Surrogate-model predictions for possibly hypothetical materials (not first-principles results)

Compound; Method; Remark; Electron barrier [eV]
sillenite Bi12GeO20(110) contacted by hexagonal TaS2(0001); ML-r2SCAN+rVV10 with HSE06 band edges; this method failed a lab check; 2.7
orthorhombic PbO(100) contacted by hcp Tl(0001); ML-r2SCAN+rVV10 with HSE06 band edges; this method failed a lab check; 0.8